Surrogate-model predictions

Compound, Symmetry, Case, Theory, Remark, Result
zinc-blende GaSb, F-43m, "Te on Sb's site next to interstitial vanadium (V, which isn't a vacancy)", ML-predicted HSE06, shallow levels aren't counted, (0/1+) CTL below the CBM 0.13 eV
wurtzite ZnO, P63mc, "extra, interstitial carbon atom beside sulfur substituting for oxygen", surrogate HSE06, shallow levels aren't counted, depth of the +1/0 level below the CBM 0.68 eV
InGaZnO4, P2/m, "complex of the W-on-In substitution and Li occupying one Ga site at nearest-neighbour separation, an ordered alloy", surrogate HSE06, shallow levels aren't counted, +1/0 level below the conduction band minimum 0.31 eV
polar orthorhombic HfO2, -, Na on Hf's site next to W on Hf's site, surrogate HSE06, shallow levels aren't counted, ε(-2/-3) measured down from the conduction band edge 1.96 eV
monoclinic ZrO2, -, nearest-neighbor pair of a Ni_i interstitial and Be on the Zr site, estimated HSE06, shallow levels aren't counted, ε(+1/0) measured down from the conduction band edge 3.77 eV
cassiterite (SnO2), -, complex of substitutional antimony on the tin sublattice and silicon substituting for tin, ML-HSE06, shallow levels aren't counted, energy of the +2/+1 transition below the conduction band bottom 2.68 eV
4H-SiC, -, one F atom in place of a host C atom and Cu at an interstitial site side by side, estimated HSE06, shallow levels aren't counted, transition level below conduction band (+2/+1) 1.3 eV
beta-Si3N4, P63/m, P on N's site next to P on Si's site, surrogate HSE06, shallow levels aren't counted, transition level below conduction band (+3/+1) 5.74 eV
2H-MoS2, P63/mmc, Hf_Mo-P_S complex, ML-estimated HSE06, shallow levels aren't counted, ε(0/-1) measured down from the conduction band edge 1.2 eV
rutile GeO2, -, interstitial N atom next to substitutional Cu on the Ge site, ML-predicted HSE06, shallow levels aren't counted, depth of the -2/-3 level below the CBM 0.26 eV
cubic Y2O3, -, P_O substitutional defect directly beside the Zr_Y substitutional defect, ML-estimated HSE06, shallow levels aren't counted, 0/-1 level below the conduction band minimum 0.34 eV
cubic BN, -, interstitial Be next to interstitial Fe, estimated HSE06, shallow levels aren't counted, distance of the +2/+1 level below the conduction band 2.77 eV
zinc-blende InP, F-43m, Sn on In's site next to interstitial Fe, estimated HSE06, shallow levels aren't counted, +2/+1 level below the conduction band minimum 0.77 eV
alpha-SnO, P4/nmm, Cu on Sn's site next to Na on Sn's site, ML-estimated HSE06, shallow levels aren't counted, transition level below conduction band (-1/-2) 0.1 eV
bixbyite In2O3, Ia-3, complex of a vacancy left by a missing O atom and one P atom in place of a host In atom at nearest-neighbour separation, ML-HSE06, shallow levels aren't counted, energy of the +4/+2 transition below the conduction band bottom 0.75 eV
α-quartz SiO2, -, K atom occupying a Si site paired with interstitial Cu, ML-estimated HSE06, shallow levels aren't counted, E_C − ε(0/-1) 5.14 eV
zinc-blende SiGe, -, "interstitial F atom paired with Cu at an interstitial site at nearest-neighbour distance, an ordered alloy", ML-estimated HSE06, shallow levels aren't counted, E_C − ε(+2/0) 1.06 eV
bixbyite Sc2O3, -, single C atom replacing O directly beside a single Ti atom replacing Sc, surrogate HSE06, shallow levels aren't counted, -1/-2 level below the conduction band minimum 0.5 eV
"Hf0.5Zr0.5O2 in hafnia's polar orthorhombic form, with Hf and Zr in alternate (001) planes", -, nearest-neighbour configuration of Re on the Hf sublattice and a single O vacancy, ML-predicted HSE06, shallow levels aren't counted, ε(-2/-3) measured down from the conduction band edge 0.69 eV